Approximate values from a learned model (not calculations):

We ran ML-HSE06 with spin–orbit coupling on the Cd0.25Mg0.75Se0.75Te0.25/CdSTe (25% Te) interface grown on In0.3Ga0.7As(001) (remark: this method failed a lab check) and found that its valence-band edge of the first layer above that of the second layer is -0.1 eV.
When Hg0.25Zn0.75Te/ZnS0.1875Te0.8125 on InP(110) is calculated with ML-HSE06 with spin–orbit coupling (remark: this method failed a lab check), the valence-band edge of the first layer above that of the second layer is 0.5 eV.
When the In0.3125Ga0.6875As0.6875P0.3125/AlP interface grown on Al0.5Ga0.5P(001) is calculated with ML-HSE06 with spin–orbit coupling (remark: this method failed a lab check), the valence-band edge of the first layer above that of the second layer is 1.3 eV.
We ran ML-HSE06 with spin–orbit coupling on In0.25Al0.75N/In0.25Ga0.75N on GaN(0001) (remark: this method failed a lab check) and found that its valence-band edge of the first layer above that of the second layer is -0.4 eV.
When the InGaAs (37.5% In)/SiGe (56.25% Ge) interface grown on In0.1875Ga0.8125As(001) is calculated with ML-HSE06 with spin–orbit coupling (remark: this method failed a lab check), the valence-band edge of the first layer above that of the second layer is -0.2 eV.
When In0.3125Al0.6875N/In0.125Al0.75Ga0.125N on GaN(0001) is calculated with ML-HSE06 with spin–orbit coupling (remark: this method failed a lab check), the valence-band edge of the first layer above that of the second layer is 0.3 eV.
When the In0.1875Al0.375Ga0.4375As/InGaP (50% In) interface grown on InP(001) is calculated with ML-HSE06 with spin–orbit coupling (remark: this method failed a lab check), the valence-band edge of the first layer above that of the second layer is 0.2 eV.
We ran ML-HSE06 with spin–orbit coupling on the Cd0.5625Mg0.4375Se0.6875Te0.3125/Al0.0625Ga0.9375As0.0625Sb0.9375 interface grown on In0.6Ga0.4As(001) (remark: this method failed a lab check) and found that its valence-band edge of the first layer above that of the second layer is -1.4 eV.
We ran ML-HSE06 with spin–orbit coupling on the ZnCdSe (68.75% Zn)/Hg0.1875Zn0.5625Mg0.25Se interface grown on GaAs(001) (remark: this method failed a lab check) and found that its valence-band edge of the first layer above that of the second layer is 0.1 eV.
We ran ML-HSE06 with spin–orbit coupling on the In0.4375Al0.1875Ga0.375As0.5Sb0.5/InAlAs (50% In) interface grown on AlSb(001) (remark: this method failed a lab check) and found that its valence-band edge of the first layer above that of the second layer is 0.4 eV.
We ran ML-HSE06 with spin–orbit coupling on the AlAsSb (50% Sb)/InP interface grown on In0.019Ga0.981As(110) (remark: this method failed a lab check) and found that its valence-band edge of the first layer above that of the second layer is 0.5 eV.
We ran ML-HSE06 with spin–orbit coupling on the InGaSb (56.25% In)/In0.1875Al0.6875Ga0.125Sb interface grown on InP(001) (remark: this method failed a lab check) and found that its valence-band edge of the first layer above that of the second layer is 0.4 eV.
We ran ML-HSE06 with spin–orbit coupling on the In0.0625Ga0.9375As0.8125Sb0.1875/InGaAs (62.5% In) interface grown on InAs0.6875P0.3125(001) (remark: this method failed a lab check) and found that its valence-band edge of the first layer above that of the second layer is 0.3 eV.
We ran ML-HSE06 with spin–orbit coupling on the AlAsSb (43.75% Sb)/InAsP (31.25% P) interface grown on ZnTe(001) (remark: this method failed a lab check) and found that its valence-band edge of the first layer above that of the second layer is 0.1 eV.
When the In0.125Al0.1875Ga0.6875As0.5625P0.4375/Al0.5Ga0.5As0.9375P0.0625 interface grown on Ge(110) is calculated with ML-HSE06 with spin–orbit coupling (remark: this method failed a lab check), the valence-band edge of the first layer above that of the second layer is 0.0 eV.
When In0.8125Ga0.1875As0.4375Sb0.5625/In0.25Al0.75As on InP0.875Sb0.125(001) is calculated with ML-HSE06 with spin–orbit coupling (remark: this method failed a lab check), the valence-band edge of the first layer above that of the second layer is 0.9 eV.